These calculated values have been blurred a little, so none is exact

{"compound": "polar orthorhombic HfO2", "space_group": "Pca21", "system": "defect pair of hafnium-site tantalum and hafnium-site lanthanum", "method": "approximate hybrid DFT (HSE06)", "binding energy ((La_Hf-Ta_Hf)′ from La_Hf′ + Ta_Hf^{×}, positive means attraction) [eV]": 0.24}